According to ML-r2SCAN+rVV10, non-crystalline H₁₀N₂₄Si₅₃W₁₃ (2.479 g/cm3) (remark: a learned potential made the glass) has a formation energy relative to the pure elements of -0.30 eV/atom.
At the ML-r2SCAN+rVV10 level, FeCo(110) (Pm3̄m) on Bi₂MoO₆(100) (Pca2₁) (remark: this method failed a lab check) shows a work of separation W_sep of 1.75 J/m².
At the ML-PBEsol+U level, F₆MoTl₃ in No. 12 (remark: without LO-TO splitting) shows a highest-frequency Γ mode without LO–TO splitting of 464 cm⁻¹.
According to ML-r2SCAN, Al₂NdNi in No. 63 has a bulk modulus of 88 GPa.
According to ML-r2SCAN+rVV10, monolayer BiOCl on Mg(0001) has an unrelaxed work of separation W_sep of 0.33 J/m².
According to ML-HSE06, non-crystalline SiO₂-Ta₂O₅-Al₂O₃ (25.2 mol% Ta₂O₅ and 18.7 mol% Al₂O₃, balance SiO₂) (remark: a learned potential made the glass) has an estimated band gap including tail states of 4.90 eV.
At the ML-r2SCAN level, GaS₃Sr in No. 15 shows an electronic contribution to the dielectric constant from r2SCAN of 4.82.
According to ML-r2SCAN+rVV10, H₁₄N₁₈O₃ in No. 2 has a CBM effective mass of 15.3 m0.
According to ML-r2SCAN, neutral V_{Ag} in Ag₃P₇Sn in No. 11 (Ag-rich) has an E_form of 0.99 eV.
At the ML-HSE06 level, Si_{P} in CaP₄ in No. 14 (remark: further charges may be stable) shows a (0/−1) charge transition level above the VBM of 0.14 eV.
At the ML-r2SCAN level, CrIn₂S₄ in No. 2 shows a valence-band hole effective mass of 2.57 m0.
At the ML-r2SCAN+U, with HSE06's ε∞ level, Bi₈CuMg₃O₂₄Zr₄ in No. 2 shows a static dielectric constant κ of 41.3.
At the ML-HSE06 level, Ag₂Cl₆Cr in No. 2 shows an estimated band gap of 0.07 eV.
According to ML-r2SCAN, the Nb₂O₆Ra (1 1 0) surface in No. 20 (from the bulk band edges) has an E_vac − E_VBM of 6.34 eV.
At the ML-r2SCAN level, GeH₂TbV in No. 194 shows a ρ(300 K) of 46.2 μΩ cm.
At the ML-HSE06 level, lutetium orthoborate in No. 62 shows an estimated band gap of 6.77 eV.
According to ML-HSE06 on a learned potential's paths, Mg vacancy hopping in magnesium chromite in No. 15 (ion charge: 1, path: the easiest) has a migration barrier Em of 0.84 eV.
At the ML-r2SCAN+rVV10 with HSE06 band edges level, Ga(010)/LaInO₃(001) (orthorhombic perovskite type) shows a barrier height ΦBn of 1.23 eV.
At the ML-r2SCAN level, a dilute Zn dopant in elemental tin in No. 227 shows an enthalpy of solution from the pure element of 0.50 eV.
According to ML-r2SCAN+rVV10, HfSe₃(001) (P2₁/m) on ZrO₂(111̄) (P2₁/c) (remark: this method failed a lab check) has a work of separation W_sep of 0.39 J/m².
At the ML model of a dielectric-dependent hybrid + spin-orbit coupling level, PbZrO3/BiYO3 on PrScO3(001) (remark: this method failed a lab check) shows a VBM of PbZrO₃ relative to BiYO₃ of -0.26 eV.
At the ML-r2SCAN level, YAu/ZnSe(110) shows an areal energy density of the interface of -1.07 J/m².
According to ML-HSE06, F₆InKNi in No. 163 has an estimated band gap of 5.71 eV.
According to ML-HSE06, AsIn₃Se₄Zn in No. 1 has an ion-clamped dielectric constant of 7.14.